Approximate values: calculated results with some random noise added.

The approximate r2SCAN+rVV10 with HSE06 band edges number for the valence band lineup (MgSe measured from AlGaAs2) of cubic MgSe(100) on a tetragonal AlGaAs2(100) [zincblende (110)] substrate is about -1.6 eV.
This section concerns Pnma MoO3(100) on P4/mmm Ca3BN3(100), whose valence band lineup (MoO3 measured from Ca3BN3) in approximate r2SCAN+rVV10 with HSE06 band edges is about -3.26 eV.
The approximate r2SCAN+rVV10 with HSE06 band edges result for the valence band lineup (Ca3GeO measured from HfSe3) of orthorhombic Ca3GeO(001) on a monoclinic HfSe3(001) substrate is 0.53 eV.
Estimated valence band lineup (ZrSe2 measured from RbLaS2) for trigonal ZrSe2(0001) on a rhombohedral RbLaS2(0001) substrate (approximate r2SCAN+rVV10 with HSE06 band edges): about -0.48 eV.
For rhombohedral YOF(0001) on a cubic BaF2(111) substrate, the valence band lineup (YOF measured from BaF2) expected from approximate r2SCAN+rVV10 with HSE06 band edges is about 2.28 eV.
With approximate r2SCAN+rVV10 with HSE06 band edges, the valence band lineup (Ca4Al6O13 measured from KGa3) for sodalite-type Ca4Al6O13(100) on a tetragonal KGa3(112) substrate is about -4.44 eV.
Approximate r2SCAN+rVV10 with HSE06 band edges valence band lineup (Y2O3 measured from ZnTiO3) for cubic Y2O3(110) on a rhombohedral ZnTiO3(10-14) substrate: about -0.2 eV.
Within the approximate r2SCAN+rVV10 with HSE06 band edges approximation, the valence band lineup (ZnSiO3 measured from ZrS3) for monoclinic ZnSiO3(100) on a monoclinic ZrS3(001) substrate takes the value -0.70 eV.
Within the approximate r2SCAN+rVV10 with HSE06 band edges approximation, the valence band lineup (YPtSb measured from TeO2) for F-43m YPtSb(100) on P41212 TeO2(101) takes the value about 2.78 eV.
